β-Ga2O3(100) covered by HfAl3 was studied in ML-r2SCAN with HSE06 band edges (remark: this method failed a lab check), where its E_c − E_F at the interface equals 0.00 eV.
Within ML-r2SCAN with HSE06 band edges, diamond(110) covered by Ni2Si (remark: this method failed a lab check) is found to have an E_c − E_F at the interface of 4.38 eV.
Si(111) covered by TaNi2Ga was studied in ML-r2SCAN with HSE06 band edges (remark: this method failed a lab check), where its E_c − E_F at the interface equals 0.48 eV.
ErPt2 on diamond(001) was studied in ML-r2SCAN with HSE06 band edges (remark: this method failed a lab check; 4f levels left out), where its E_c − E_F at the interface equals 4.28 eV.
Within ML-r2SCAN with HSE06 band edges, Ge(100) covered by YCu5 (remark: this method failed a lab check) is found to have an E_c − E_F at the interface of 0.31 eV.
Si(111) covered by Hf5Si3, with H segregation was studied in ML-r2SCAN with HSE06 band edges (remark: this method failed a lab check), where its E_c − E_F at the interface equals 0.41 eV.
Cd2SeTe(001) covered by MgLa was studied in ML-r2SCAN with HSE06 band edges (remark: this method failed a lab check), where its E_c − E_F at the interface equals -0.36 eV.
Within ML-r2SCAN with HSE06 band edges, YC2 on diamond(110) (remark: this method failed a lab check) is found to have an E_c − E_F at the interface of 4.22 eV.
Within ML-r2SCAN with HSE06 band edges, ZrIr2 on CdZnTe2(001) (remark: this method failed a lab check) is found to have an E_c − E_F at the interface of 0.77 eV.
Within ML-r2SCAN with HSE06 band edges, AlGaAs2(001) covered by VSb2 (remark: this method failed a lab check) is found to have an E_c − E_F at the interface of 1.05 eV.
Within ML-r2SCAN with HSE06 band edges, Ni3Sn4 on Si(110) (remark: this method failed a lab check) is found to have an E_c − E_F at the interface of 0.59 eV.
Within ML-r2SCAN with HSE06 band edges, CdSe(0001) covered by OsO2 (remark: this method failed a lab check) is found to have an E_c − E_F at the interface of 0.24 eV.
β-Ga2O3(-201) covered by ZrCr2 was studied in ML-r2SCAN with HSE06 band edges (remark: this method failed a lab check), where its E_c − E_F at the interface equals -0.10 eV.
YB2 on InAlAs2(110) was studied in ML-r2SCAN with HSE06 band edges (remark: this method failed a lab check), where its E_c − E_F at the interface equals 0.46 eV.
AlN(000-1) covered by LaTe was studied in ML-r2SCAN with HSE06 band edges (remark: this method failed a lab check), where its E_c − E_F at the interface equals 2.90 eV.
Ge(100) covered by ErPt2 was studied in ML-r2SCAN with HSE06 band edges (remark: this method failed a lab check; 4f levels left out), where its E_c − E_F at the interface equals 0.41 eV.